Estimated by a model fitted to DFT

| Crystal | Space group | Case | Functional | Remark | Result |
|---|---|---|---|---|---|
| tetragonal strontium titanate | I4/mcm | defect pair of substitutional Ge on the Ti site and substitutional N on the O site | ML-estimated hybrid DFT (HSE06) | shallow levels aren't counted | (7+/5+) level relative to the valence band maximum 0.5 eV |
| anatase titanium dioxide | - | defect pair of substitutional Cl on the O site and substitutional Re on the Ti site | estimated hybrid DFT (HSE06) | shallow levels aren't counted | (+/0) level relative to the valence band maximum 3.61 eV |